# Neural-network predictions for materials that may not exist

## tetragonal BaMgBiF (No. 129), O-on-F substitution (OF)
ML-hybrid DFT (HSE06) results
remark: further charges may be stable
acceptor ionization energy (1-/0): 0.01 eV

## SrAu3Sb (P4/nmm), (100) surface
ML-DFT (r2SCAN) results
E_vac − EF: 3.95 eV

## Y4MnCoSi4 (P21/m)
ML-DFT (r2SCAN) results
modulus of rigidity: 65 GPa

## Pb(001) on Si3N4(10−10) (α-silicon nitride structure)
ML-r2SCAN+rVV10 results
remark: this method failed a lab check
work of interfacial separation per unit area: 1.07 J m⁻²

## monoclinic Ra3TcO6 (No. 12)
ML-DFT (r2SCAN) results
enthalpy of formation: -2.37 eV/atom

## monoclinic Ba5Ge2N6 (No. 12)
ML-DFT (r2SCAN) results
compression modulus: 64 GPa

## AlP0.4375As0.5625–Al0.875Ga0.125As0.9375Sb0.0625 heterointerface (substrate: GaAs(001))
ML-HSE06+SOC results
remark: this method failed a lab check
conduction band step from AlAs0.5625P0.4375 to Al0.875Ga0.125As0.9375Sb0.0625: 0.26 eV

## R-3c LaAlO3(01-12) on Im-3m Ta(110)
ML-r2SCAN+rVV10 results
remark: this method failed a lab check
interface separation energy: 2.31 J m⁻²

## monoclinic LiRe3Ag5I2Cl13 (No. 9)
ML-r2SCAN+rVV10 results
electron effective mass m*: 18.0 m_e

## orthorhombic Sr3In2O6 (No. 26)
ML-DFT (r2SCAN) results
ion-clamped dielectric constant: 3.91

## Ga2AsP(110) with a Cd overlayer
ML-DFT (r2SCAN) results
energy per unit interface area: 0.65 J m⁻²

## Li2W2O7 (P-1), N on O's site, in the growth that favours it most
ML-r2SCAN with HSE06 band edges results
remark: further charges may be stable
energy of defect formation with the Fermi level at the gap centre: 3.09 eV

## amorphous Ti–Zr–Al–Si–O (19.9 at.% Ti, 10.1 at.% Zr, 2.4 at.% Al, 1.3 at.% Si and 66.3 at.% O)
ML-DFT (r2SCAN) results
remark: a learned potential made the glass
DC dielectric constant: 24.5

## SrPdAlSi2 (I-4m2), neutral Si vacancy, Si-rich
ML-DFT (r2SCAN) results
formation enthalpy: 1.45 eV

## tetragonal FeIn(AsO4)2 (No. 82), neutral missing O atom (VO), μ_O at the O-rich limit
ML-r2SCAN+U results
formation enthalpy: 2.31 eV

## U3Zr6C7N2 (P-31m)
ML-DFT (r2SCAN) results
predicted electronic band gap: 0.00 eV

## ZnTe(001) with a TaB2 overlayer
ML-DFT (r2SCAN) results
energy per unit interface area: 1.37 J m⁻²

## orthorhombic Al8CON6 (No. 31)
ML-HSE06 with spin-orbit coupling where it matters, over all directions results
electron effective mass m*: 0.37 m_e

## MgInCu6Ge65 (P-421m)
ML-DFT (r2SCAN) results
remark: without LO-TO splitting
highest optical phonon frequency at Γ: 294 1/cm

## amorphous GeTeSeS (atomic ratio Ge:Te:Se:S = 21:9:41:29)
ML-DFT (r2SCAN) results
remark: a learned potential made the glass
DC dielectric constant: 8.0

## monoclinic Hf2MgNiH4O8 (No. 14)
ML-r2SCAN+rVV10 results
electron effective mass m*: 8.9 m_e

## Cd4OS3 (Pmn21), Se on S's site, in the growth that favours it most
ML-r2SCAN with HSE06 band edges results
remark: further charges may be stable
energy of defect formation with the Fermi level at the gap centre: 0.04 eV

## Cu2AgIn4 (R-3m)
ML-DFT (r2SCAN) results
modulus of rigidity: 26.0 GPa

## monoclinic Ti3Ge2Ga4(110) (No. 15)
an ML model of the study of adsorption in HSE06+D4 (starting from r2SCAN's structures) results
adsorption energy of hydrogen from HSE06 with the D4 dispersion correction: -0.47 eV

## rhombohedral (CO2)3(Cl2) (No. 167)
ML-DFT (r2SCAN) results
enthalpy of formation: -1.02 eV/atom

## Rb2Al2P4Se7S7 (P2), Rb and Al on each other's sites, charge: 0
ML-r2SCAN+rVV10 results
formation energy of a close antisite pair: 2.95 eV

## amorphous GaAsSeS (atomic ratio Ga:As:Se:S = 8:9:71:12)
an ML model of a learned potential results
density (d): 3.99 g/cc

## orthorhombic Rb3ScNb2Cu6Te12 (No. 71)
ML-DFT (r2SCAN) results
electronic part of the relative permittivity at the r²SCAN level: 7.76

## amorphous Al–Y–O–N (34.5 at.% Al, 6.6 at.% Y, 53.6 at.% O and 5.3 at.% N)
ML-hybrid DFT (HSE06) results
remark: a learned potential made the glass
predicted band gap Eg including band-tail states: 4.52 eV

## cubic Cu6ScO8 (No. 225)
ML-r2SCAN+U results
predicted electronic band gap: 0.00 eV

## tetragonal SrTeO4 (strontium tellurate) (No. 125), missing O atom (VO), at the defect's most favorable μ limit
ML-r2SCAN with HSE06 band edges results
remark: further charges may be stable
energy of defect formation with the Fermi level at the gap centre: 0.90 eV

## tetragonal Mn3Ni4Al (No. 139)
ML-DFT (r2SCAN) results
plasma frequency: 5.48 eV